At the ML-r2SCAN+rVV10 level, Co(0001) in contact with Sr-terminated cubic perovskite-type SrVO3(001) (remark: this method failed a lab check) shows a work of separation of 1.22 J/m².

At the ML-r2SCAN+rVV10 level, Pb(111) in contact with rock salt-type KCl(110) (remark: this method failed a lab check) shows a work of separation of 0.24 J/m².

According to ML-r2SCAN+rVV10, NiAl(110) on La2O3(0001) (A-type sesquioxide structure) (remark: this method failed a lab check) has a work of separation of 1.10 J/m².

At the ML-r2SCAN+rVV10 level, K(110) in contact with β-YF3-type YF3(111) (remark: this method failed a lab check) shows a work of separation of 0.42 J/m².

According to ML-r2SCAN+rVV10, V(110) on ScN(001) (rock salt structure) (remark: this method failed a lab check) has a work of separation of 2.42 J/m².

According to ML-r2SCAN+rVV10, Zn(0001) on Al2O3(01−12) (corundum structure) (remark: this method failed a lab check) has a work of separation of 0.69 J/m².

At the ML-r2SCAN+rVV10 level, Ag(111) in contact with β-NaFeO2-type MgSiN2(010) (remark: this method failed a lab check) shows a work of separation of 0.99 J/m².

According to ML-r2SCAN+rVV10, Hf(0001) in contact with X2 oxyorthosilicate-type Y2SiO5(001) (remark: this method failed a lab check) has a work of separation of 1.65 J/m².